Estimates from a network trained on simulations (not first-principles results)

ML-DFT-r2SCAN run on Hf4PdN2 in #63, neutral point defect V_N, N-rich finished: defect formation enthalpy ΔHf = 4.22 eV
ML-DFT-r2SCAN run on Ca2Fe3Re3Ge3Au4 in #1 finished: estimated band gap = 0.00 eV
ML-r2SCAN+U run on CoSb2O6 in #162, at 300 K finished: kL (no isotope scattering) = 12.5 W/(m·K)
ML-DFT-HSE06 run on Sr3Co2Fe2O5S2(001) surface in #139, from the bulk band edges finished: ionization potential = 5.36 eV